# A fitted model's guesses for materials that may not exist

Calculations on SrZrCu<sub>3</sub> [P4<sub>2</sub>/mmc] with ML-r²SCAN yield a reflectance (633 nm) of 55.4 %.
With ML-r²SCAN, we obtain for Fe9Si40Tc5Ag6 [P1] a reflectance (633 nm) of 48.6 %.
With ML-r²SCAN, we obtain for Ti<sub>2</sub>Ta<sub>3</sub>Zr<sub>2</sub> [C2/m] a reflectance (633 nm) of 58.1 %.
With ML-r²SCAN, we obtain for HfTaCN [R-3m] a reflectance (633 nm) of 79.6 %.
Calculations on Pd5Cu2Ag5 [C2/m] with ML-r²SCAN yield a reflectance (633 nm) of 60.7 %.
With ML-r2SCAN+rVV10, we obtain for Sr<sub>2</sub>CuGa<sub>3</sub>Sb<sub>4</sub> [P-4m2] a reflectance (633 nm) of 49.0 %.
Calculations on YZr2Ni3 [P4/mmm] with ML-r²SCAN yield a reflectance (633 nm) of 44.7 %.
Calculations on V<sub>2</sub>Mn<sub>2</sub>Zn [P3<sub>1</sub>12] with ML-r²SCAN yield a reflectance (633 nm) of 52.8 %.
Calculations on Sc2Ni3Au4 [Fmmm] with ML-r²SCAN yield a reflectance (633 nm) of 60.2 %.
Calculations on Sc<sub>2</sub>Ni<sub>9</sub>In [R-3m] with ML-r²SCAN yield a reflectance (633 nm) of 65.1 %.
Calculations on BaLaCo<sub>2</sub>As<sub>2</sub> [Imm2] with ML-r²SCAN yield a reflectance (633 nm) of 44.4 %.
With ML-r²SCAN, we obtain for LaZnPd<sub>4</sub>Ga<sub>2</sub> [R-3m] a reflectance (633 nm) of 70.7 %.
With ML-r²SCAN, we obtain for Y3NiRh2 [Cmcm] a reflectance (633 nm) of 56.9 %.
With ML-r²SCAN, we obtain for ScInGaIr2 [P63/mcm] a reflectance (633 nm) of 54.9 %.
With ML-r2SCAN+rVV10, we obtain for SrLa2MgNi [P4/mmm] a reflectance (633 nm) of 57.5 %.
With ML-r²SCAN, we obtain for Ti<sub>5</sub>TaCo<sub>4</sub> [P4/mmm] a reflectance (633 nm) of 49.2 %.
With ML-r²SCAN, we obtain for Au<sub>4</sub>CaMg [R-3m] a reflectance (633 nm) of 71.7 %.
Calculations on TiNi<sub>4</sub>K<sub>3</sub> [I4/mmm] with ML-r²SCAN yield a reflectance (633 nm) of 48.8 %.
With ML-r²SCAN, we obtain for Hf2Ti2NbIn [P4/mmm] a reflectance (633 nm) of 56.4 %.
With ML-r²SCAN, we obtain for Zr3TiCu2 [P4/mmm] a reflectance (633 nm) of 60.1 %.
With ML-r²SCAN, we obtain for Sr<sub>3</sub>PdSn<sub>3</sub>Ge<sub>2</sub> [P-62m] a reflectance (633 nm) of 55.1 %.
Calculations on Ti<sub>2</sub>BiO [Cmcm] with ML-r²SCAN yield a reflectance (633 nm) of 50.4 %.
With ML-r²SCAN, we obtain for CaNi<sub>2</sub>GeAs [I4mm] a reflectance (633 nm) of 40.5 %.
Calculations on Ca2Pt3CdAl4 [P-4m2] with ML-r²SCAN yield a reflectance (633 nm) of 72.2 %.
Calculations on SrPt<sub>2</sub>GaAl [I-4m2] with ML-r²SCAN yield a reflectance (633 nm) of 70.0 %.
Calculations on Hf<sub>8</sub>GaPd<sub>3</sub> [P-1] with ML-r²SCAN yield a reflectance (633 nm) of 57.0 %.
With ML-r²SCAN, we obtain for AlZr<sub>2</sub>W<sub>3</sub> [C2/m] a reflectance (633 nm) of 55.8 %.
With ML-r²SCAN, we obtain for Ag<sub>2</sub>In<sub>8</sub>Ir<sub>3</sub> [Cmmm] a reflectance (633 nm) of 54.8 %.
With ML-r2SCAN+rVV10, we obtain for TiV<sub>2</sub>Tc<sub>3</sub> [Cmmm] a reflectance (633 nm) of 60.6 %.
Calculations on MgTiAg<sub>4</sub> [P6/mmm] with ML-r²SCAN yield a reflectance (633 nm) of 58.0 %.
Calculations on Mg<sub>2</sub>Al<sub>2</sub>GaSn<sub>4</sub>Pt<sub>18</sub> [Amm2] with ML-r²SCAN yield a reflectance (633 nm) of 61.0 %.
With ML-r²SCAN, we obtain for MgCa2Pd2 [C2/m] a reflectance (633 nm) of 65.0 %.